(001) Ag₁₃O₇ surface [P-1] / ML-r2SCAN+U+rVV10 / surface energy γ 0.83 J m-2
C₉H₇BrN₂O₄ [P1] / ML-r2SCAN+rVV10 / effective mass of a hole (m*_h) 6.8 m_0
LiZn2AlTe4 [I-42m], (112) surface / ML-r²SCAN / surface energy γ 0.40 J m-2
NaTaO3/CaSnO3 on LaAl0.75Sc0.25O3(001) / an ML model of a dielectric-dependent hybrid with spin–orbit coupling (remark: this method failed a lab check) / hole barrier from the first layer into the second layer 0.38 eV
(H₃O)₄PtZrF₁₂ [P-1] / ML-r2SCAN+rVV10 / bulk elastic modulus 21.6 GPa
Ag₂In₂OS₃ [C2] / ML-r2SCAN+rVV10 / average lattice thermal conductivity κ_L at 300 K without isotope scattering (Boltzmann transport equation, r2SCAN) 0.59 W/m·K
(001) Er₂V₁₁Hg₂B₂₄ surface [P2₁2₁2] / ML-r²SCAN / WF 4.21 eV
amorphous (Ta₂O₅)₀.₅₃₈(SiO₂)₀.₂₆₂(TiO₂)₀.₂ / ML-r2SCAN+rVV10 (remark: a learned potential made the glass) / modulus of elasticity in tension 88 GPa
AgMg2InTe4 [P-42m] / ML-r²SCAN / ΔE_f -0.70 eV/atom
antifluorite Li₂O (111) deposited on cubic ZnGa₂O₄ (111), lattice match 3 / ML-r2SCAN+rVV10 (remark: this method failed a lab check) / work of separation 2.37 J m-2
In₀.₄₃₇₅Ga₀.₅₆₂₅As/In₀.₂₅Al₀.₇₅As interface, coherently strained to (110)-oriented GaAs / ML-HSE06 with spin–orbit coupling (remark: this method failed a lab check) / electron barrier from the first layer into the second layer 0.37 eV
La0.5Bi0.5LuO3/LaGa0.25Sc0.75O3 on BaHf0.25Ti0.75O3(001) / an ML model of a dielectric-dependent hybrid with spin–orbit coupling (remark: this method failed a lab check) / electron barrier from the first layer into the second layer 1.47 eV
ZnIn₂Si₃GeAs₅ [Pmmm] / ML-r²SCAN / ΔE_f -0.11 eV/atom
amorphous Ag24Ir37La39 / ML-r2SCAN with HSE06's shift (remark: a learned potential made the glass; this method failed a lab check) / predicted Tauc gap energy E_T 2.35 eV
K₈U₄SnGe₃O₂₄ [Cm] / ML-r²SCAN / average electron effective mass 40 m_0
cubic VN (100) deposited on tetragonal SnO₂ (101) / ML-r2SCAN+rVV10 (remark: this method failed a lab check) / work of separation 2.28 J m-2